- In6Ba4O13 in Iba2, Cl_i: an ML model of the study of a defect (r2SCAN, against HSE06's band edges) (remark: further charges may be stable) E_f(defect) at EF = (EV + EC)/2 for the most favorable chemical potentials 2.7 eV
- PdCu3/indium phosphide (001) interface: ML-r2SCAN meta-GGA interface energy 0.5 J/m²
- bilayer CuS2Cl: ML-r2SCAN+rVV10 (remark: this method failed a lab check) separation energy per unit area 0.27 J/m²
- Ga3Sr3SbSi2O14 in P321, Eu_Sr: ML-HSE06 hybrid DFT (remark: further charges may be stable) (0/-) level relative to the valence band maximum 5.3 eV